Estimates for ideal, clean interfaces

LaVO4(010)/rhombohedral BaTiO3(11-20) interface; ML-estimated r2SCAN+rVV10; work of separation per unit area 1.55 J m⁻²
Fm-3m Co2MnSn(110) on Im-3m Fe(100); ML-estimated r2SCAN+rVV10; work of separation per unit area 4.11 J m⁻²
PdTe(0001)/rhombohedral InSe(0001) interface; ML-estimated r2SCAN+rVV10 (remark: this method failed a lab check: work of separation); work of separation per unit area 0.86 J m⁻²
HfMo2(100)/Ta(100) interface; ML-estimated r2SCAN+rVV10; work of separation per unit area 5.23 J m⁻²
SrZrN2(10-14)/NbFeSb(110) interface; ML-estimated r2SCAN+rVV10; work of separation per unit area 1.52 J m⁻²
Fe(110)/Nb3Al2C(100) interface; ML-estimated r2SCAN+rVV10; work of separation per unit area 4.09 J m⁻²
ZrTe2(0001)/Ag(100) interface; ML-estimated r2SCAN+rVV10; work of separation per unit area 0.94 J m⁻²
P-421c Pd4Se(001) on P21/c Sr2B2O5(001); ML-estimated r2SCAN+rVV10 (remark: this method failed a lab check: work of separation); work of separation per unit area 1.1 J m⁻²
LaS(100)/PbZrO3(001) interface; ML-estimated r2SCAN+rVV10 (remark: this method failed a lab check: work of separation); work of separation per unit area 2.08 J m⁻²
AlInN2(100) [wurtzite (11-20)]/Cu2HgGeS4(001) interface; ML-estimated r2SCAN+rVV10; work of separation per unit area 1.28 J m⁻²
TaB(001)/Ru2B3(10-10) interface; ML-estimated r2SCAN+rVV10; work of separation per unit area 4.87 J m⁻²
RbI(110)/CuInSe2(101) interface; ML-estimated r2SCAN+rVV10; work of separation per unit area 0.41 J m⁻²
Ta(100)/CaZn2As2(10-11) interface; ML-estimated r2SCAN+rVV10 (remark: this method failed a lab check: work of separation); work of separation per unit area 2.1 J m⁻²
KTbS2(10-14)/ZnTe(110) interface; ML-estimated r2SCAN+rVV10; work of separation per unit area 0.38 J m⁻²
MgCu2(100)/Cr3Si(100) interface; ML-estimated r2SCAN+rVV10; work of separation per unit area 3.21 J m⁻²
KrF2(112)/LaInO3(001) interface; ML-estimated r2SCAN+rVV10; work of separation per unit area 2.14 J m⁻²
LaCuO3(01-12)/HfSe3(001) interface; ML-estimated r2SCAN+rVV10 (remark: this method failed a lab check: work of separation); work of separation per unit area 0.66 J m⁻²
Na(110)/Ni3Se2(11-20) interface; ML-estimated r2SCAN+rVV10; work of separation per unit area 1.43 J m⁻²
Pnma Cr3C2(100) on Fd-3m LaPt2(100); ML-estimated r2SCAN+rVV10; work of separation per unit area 3.28 J m⁻²
YbIn(110)/Ta2AlC(0001) interface; ML-estimated r2SCAN+rVV10; work of separation per unit area 3.32 J m⁻²
Be(0001)/AgInTe2(110) interface; ML-estimated r2SCAN+rVV10 (remark: this method failed a lab check: work of separation); work of separation per unit area 0.78 J m⁻²
YbIn(110)/GaSe(0001) [P63/mmc] interface; ML-estimated r2SCAN+rVV10 (remark: this method failed a lab check: work of separation); work of separation per unit area 0.66 J m⁻²
Fm-3m Pt(110) on I41/a SrZnF4(001); ML-estimated r2SCAN+rVV10 (remark: this method failed a lab check: work of separation); work of separation per unit area 0.81 J m⁻²
Fm-3m SrS(100) on F-43m CdSe(110); ML-estimated r2SCAN+rVV10; work of separation per unit area 0.55 J m⁻²